{"compound": "Ba2RhSn", "space_group": "R3m, rhombohedral", "method": "ML-r²SCAN+rVV10", "bulk elastic modulus [GPa]": 18.3}
{"compound": "Mo2Ni3P", "space_group": "C2/m, monoclinic", "method": "ML-r²SCAN", "bulk elastic modulus [GPa]": 265}
{"compound": "TlKU2O6", "space_group": "Fm-3m", "method": "ML-r²SCAN", "bulk elastic modulus [GPa]": 137}
{"compound": "Cs2MgGe4", "space_group": "F-43m", "method": "ML-r²SCAN", "bulk elastic modulus [GPa]": 24.5}
{"compound": "NiV3B6", "space_group": "P-1", "method": "ML-r²SCAN", "bulk elastic modulus [GPa]": 283}
{"compound": "SrY2Te4", "space_group": "Pnma, orthorhombic", "method": "ML-r²SCAN+rVV10", "bulk elastic modulus [GPa]": 43.5}
{"compound": "NaCa4Ga3N6", "space_group": "Im-3m, cubic", "method": "ML-PBEsol", "bulk elastic modulus [GPa]": 107}
{"compound": "AgAlCl4", "space_group": "P-42c", "method": "ML-r²SCAN+rVV10", "bulk elastic modulus [GPa]": 13.4}
{"compound": "SrMg3In2Au3", "space_group": "Pmmn, orthorhombic", "method": "ML-r²SCAN", "bulk elastic modulus [GPa]": 64}
{"compound": "SrRh6SiP3", "space_group": "P-6m2, hexagonal", "method": "ML-r²SCAN", "bulk elastic modulus [GPa]": 205}
{"compound": "MgCo2Sn", "space_group": "Fm-3m, cubic", "method": "ML-r²SCAN", "bulk elastic modulus [GPa]": 104}
{"compound": "YRu2Ga2S", "space_group": "P4/mmm, tetragonal", "method": "ML-r²SCAN", "bulk elastic modulus [GPa]": 140}